Q: What does ML-r²SCAN+rVV10 with HSE06 band edges give for KMgF3(110) on top of trigonal La2O3(0001), fit 4?
A: The valence offset (film less substrate) is -3.90 eV.

Q: What does ML-r²SCAN with HSE06 band edges give for Pd3P on diamond(001) (remark: this method failed a lab check)?
A: The electron barrier is 4.37 eV.

Q: What does ML-r2SCAN give for LaFePtSi2 [I-4m2]?
A: The shear modulus is 68 GPa.

Q: What does ML-r²SCAN+rVV10 give for glassy W0.08Ge0.14As0.27Sb0.51 (remark: a learned potential made the glass)?
A: The formation energy is 0.13 eV/atom.